Properties predicted by machine learning for known or invented materials (not first-principles results).

According to ML-r2SCAN+rVV10, amorphous Si60Ti15Al14Sr11 oxide (remark: a learned potential made the glass) has a formation energy per atom of -3.10 eV/atom.

According to ML-HSE06 hybrid DFT, a barium atom occupying a silver lattice site (Ba_Ag) in silver aluminium diselenide [I-42d, no. 122] (remark: further charges may be stable) has a donor level (+1/0) above E_v of 2.33 eV.

At the ML-r2SCAN meta-GGA level, Ni4Sb13 [C2/m, no. 12] shows a ΔE_f of -0.08 eV/atom.

At the ML-HSE06+SOC level, In0.0625Al0.9375N/In0.125Ga0.875N on AlN(0001) (remark: this method failed a lab check) shows a CBO (In0.125Ga0.875N − In0.0625Al0.9375N) of -1.36 eV.